Surrogate-model predictions for real and hypothetical materials:

Calculations on CrFeCoB4Rh4W (P1) with ML-PBEsol yield a room-temperature resistivity of 63 μΩ·cm. Calculations on B8Hf3SnY2 (No. 187) with ML-PBEsol yield a room-temperature resistivity of 12.4 μΩ·cm.